{"compound": "TiB2 contact to 4H-SiC(0001)", "method": "ML-r²SCAN with HSE06 band edges", "remark": "this method failed a lab check", "φ_Bn [eV]": 0.88}
{"compound": "Zr2Ag on InAlAs2(001)", "method": "ML-r²SCAN with HSE06 band edges", "remark": "this method failed a lab check", "φ_Bn [eV]": 0.37}
{"compound": "Sc2Pt contact to Ga2AsP(110)", "method": "ML-r²SCAN with HSE06 band edges", "remark": "this method failed a lab check", "φ_Bn [eV]": 0.87}
{"compound": "RuB2 on c-BN(001)", "method": "ML-r²SCAN with HSE06 band edges", "remark": "this method failed a lab check", "φ_Bn [eV]": 3.00}